A fitted model's guesses for materials that may not exist (not calculations):

Compound  Space group  System  Functional  Remark  Result
Cd$_{3}$In$_{4}$Se$_{9}$  Fm$\bar{3}$m  I$_{Se}$  ML-r2SCAN+rVV10 with HSE06 band edges  further charges may be stable  transition level ε(+/0) measured from the VBM 0.9 eV
MgPt$_{2}$Sn  Cmcm  -  ML-r2SCAN  -  shear modulus of elasticity 41 GPa
Mg12Zn2AlScPd16  I-42m  -  ML-r2SCAN+rVV10  -  bulk elastic modulus 116 GPa
Na3Gd3As4S16  C2/c  -  ML-r2SCAN+rVV10  -  electron effective mass m* 3 m_0
(110) TaNiAl surface  Amm2  -  ML-r2SCAN+rVV10  -  surface energy γ 2.8 J/m^2
Ba3Nb4NiS12  R-3m  -  ML-r2SCAN+D4  -  bulk elastic modulus 63 GPa
amorphous Ge23Si5Te45Se27  -  -  ML-r2SCAN with HSE06's shift  a learned potential made the glass; this method failed a lab check  estimated Tauc bandgap E$_{g}$ 0.8 eV
Pb(001) on W-ended WC(0001) (tungsten carbide structure)  -  -  ML-r2SCAN+rVV10  this method failed a lab check  work of interfacial separation per unit area 2.3 J/m^2
SrSiC$_{3}$  P6$_{3}$/mmc  -  ML-r2SCAN  -  E$_{form}$ -0.2 eV atom⁻¹
ZrTi4C5  R-3m  (01-12) surface  an ML model of the study of adsorption in HSE06+D4 (starting from r2SCAN+rVV10's structures)  -  E$_{ads}$ of CO (HSE06+D4) -1.6 eV
CsRb$_{3}$Ga$_{4}$S$_{8}$  Pna2$_{1}$  -  ML-r2SCAN  -  electronic dielectric constant 3.9
a-SiScO$_{x}$N$_{y}$ (Si:Sc = 90:10, O:N = 80:20)  -  -  an ML model of a learned potential  -  density ρ 2.5 g/cc